These calculated values have been blurred a little, so none is exact

{"formula": "α-quartz SiO2", "sg": "P3221", "case": "Al on Si's site next to N on O's site", "xc": "approximate HSE", "binding energy (neutral pair from neutral constituents, isolated defects minus complex) [eV]": 2.12}
{"formula": "m-HfO2", "case": "nearest-neighbor Ca_{Hf}–S_{O} pair", "xc": "approximate HSE", "binding energy ((Ca_{Hf}–S_{O})^•• formed from Ca_{Hf}′′ + S_{O}^••••, isolated defects minus complex) [eV]": 2.93}
{"formula": "β-Ga2O3", "case": "nearest-neighbor Cl_{O}–Ti_{Ga} pair", "xc": "approximate HSE", "binding energy (neutral pair from neutral constituents, isolated defects minus complex) [eV]": 0.14}
{"formula": "corundum Al2O3", "case": "diffusion of the Fe_{Al}-v_{Al} complex, -3 charge state, unpaired electrons: 5", "xc": "approximate HSE", "remark": "1 of the search's elastic bands or relaxations gave no result, which could hide a lower path", "migration barrier for 3D percolation [eV]": 2.2}
{"formula": "diamond cubic Si", "sg": "Fd-3m", "case": "nearest-neighbor Sn_{Si}–Zn_{Si} pair", "xc": "approximate HSE", "binding energy (E_F at midgap, isolated defects minus complex) [eV]": 0.86}
{"formula": "w-AlN", "case": "nearest-neighbor C_{N}–v_{N} pair", "xc": "approximate HSE", "binding energy (neutral pair from neutral constituents, isolated defects minus complex) [eV]": 3.13}
{"formula": "rutile GeO2", "case": "Ga diffusing interstitially, +3 charge state", "xc": "approximate r²SCAN", "migration barrier along [0 0 1] [eV]": 0.47}
{"formula": "h-BN", "sg": "P63/mmc", "case": "C on N's site next to a vacancy of N", "xc": "approximate HSE", "binding energy ((C_{N}–v_{N})^• formed from C_{N}^× + v_{N}^•, isolated defects minus complex) [eV]": 0.22}